Machine-learning estimates, not calculations

CoAl(110)/rutile-type SnO₂(101) interface; ML-r2SCAN+rVV10 (remark: this method failed a lab check: a work of adhesion's change between two substrates); W_sep 2.7 J/m^2
Sr(001)/antifluorite-type Li₂O(110) interface; ML-r2SCAN+rVV10 (remark: this method failed a lab check: a work of adhesion's change between two substrates); W_sep 0.7 J/m^2
DyH₂(111)/Ta₃Al₂C(110); ML-r2SCAN+rVV10; W_sep 2.3 J/m^2
LuIr₂(111)/Co₂FeAl(111); ML-r2SCAN+rVV10; W_sep 3.9 J/m^2
TaSi₂(0001)/Tm₂O₂S(0001); ML-r2SCAN+rVV10 (remark: this method failed a lab check: work of separation); W_sep 1.8 J/m^2
Cs(111)/Ga(001); ML-r2SCAN+rVV10; W_sep 1 J/m^2
Pt(111)/NbAs₂(001); ML-r2SCAN+rVV10; W_sep 4 J/m^2
Ag(100)/FeSi(100); ML-r2SCAN+rVV10 (remark: this method failed a lab check: work of separation); W_sep 2.4 J/m^2
Fm-3m CaO(100) on Pnma SrCO3(101); ML-r2SCAN+rVV10; W_sep 0.6 J/m^2
P-3m1 SiTe2(10-10) on Cmc21 K2Se3(110); ML-r2SCAN+rVV10 (remark: this method failed a lab check: work of separation); W_sep 0.3 J/m^2
I41md TaAs(001) on P-6m2 NbN(10-10); ML-r2SCAN+rVV10; W_sep 3.4 J/m^2
FePd(101)/IrSi(011); ML-r2SCAN+rVV10; W_sep 3.1 J/m^2
P42/nmc ZrO2(100) on Ia-3 Dy2O3(110); ML-r2SCAN+rVV10; W_sep 3.1 J/m^2
Nb₃Sn(110)/BaF₂(110); ML-r2SCAN+rVV10 (remark: this method failed a lab check: work of separation); W_sep 1.2 J/m^2
Pm-3m TiRe(110) on P-6m2 NbN(10-10); ML-r2SCAN+rVV10; W_sep 4.3 J/m^2
SrAg₅(0001)/WC(101̄0); ML-r2SCAN+rVV10; W_sep 2.6 J/m^2
NbBO₄(100)/YCuS₂(100); ML-r2SCAN+rVV10; W_sep 0.5 J/m^2
Ta(110)/ScVO₄(101); ML-r2SCAN+rVV10 (remark: this method failed a lab check: work of separation); W_sep 2.6 J/m^2
TiAlN₂(001) [rock salt (100)]/HgCdTe₂(001) [zincblende (100)]; ML-r2SCAN+rVV10 (remark: this method failed a lab check: work of separation); W_sep 1.1 J/m^2
Nb₃Au(110)/Ca₂PI(101̄4); ML-r2SCAN+rVV10 (remark: this method failed a lab check: work of separation); W_sep 1.5 J/m^2
CoPt(001)/YSi(111); ML-r2SCAN+rVV10; W_sep 3.5 J/m^2
Fm-3m Rb2SnCl6(100) on Pca21 ZrO2(100); ML-r2SCAN+rVV10; W_sep 0.3 J/m^2
Ta₂C(0001)/SrO(100); ML-r2SCAN+rVV10 (remark: this method failed a lab check: work of separation); W_sep 1 J/m^2
TaS₂(0001)/NaNO₃(0001); ML-r2SCAN+rVV10 (remark: this method failed a lab check: work of separation); W_sep 0.2 J/m^2
TiW(100) [bcc (100)]/cubic HfO₂(111); ML-r2SCAN+rVV10 (remark: this method failed a lab check: work of separation); W_sep 2.2 J/m^2
YSi(010)/Co₂Si(101); ML-r2SCAN+rVV10; W_sep 3.4 J/m^2
P63/mmc AuSn(0001) on Pm-3m ScAl3(111); ML-r2SCAN+rVV10; W_sep 2.4 J/m^2
Ni₂Si(101)/CaAgAs(101̄0); ML-r2SCAN+rVV10 (remark: this method failed a lab check: work of separation); W_sep 2.4 J/m^2
TiAl₃(101)/Na(110); ML-r2SCAN+rVV10; W_sep 1.3 J/m^2
Ta(100)/SrNiF₆(112̄0); ML-r2SCAN+rVV10 (remark: this method failed a lab check: work of separation); W_sep 5.6 J/m^2
Im-3m Ta(110) on I4/mcm Ni2B(110); ML-r2SCAN+rVV10; W_sep 5 J/m^2
BP(111)B/Tm₂O₂S(0001); ML-r2SCAN+rVV10; W_sep 1.6 J/m^2